Crystal & Symmetry & Case & Functional & Remark & Result \\
\hline
rhombohedral GeAsTe$_{3}$(10-10) surface & R-3 & from the bulk band edges & ML-HSE06 & - & E$_{vac}$ − E$_{VBM}$ 4.95 eV \\
In0.375Ga0.625As0.375Sb0.625/In0.25Al0.75As0.75Sb0.25 on InAs(001) & - & - & ML-HSE06+SOC & this method failed a lab check & valence band offset E$_{v}$(In$_{0.375}$Ga$_{0.625}$As$_{0.375}$Sb$_{0.625}$) − E$_{v}$(In$_{0.25}$Al$_{0.75}$As$_{0.75}$Sb$_{0.25}$) 0.44 eV \\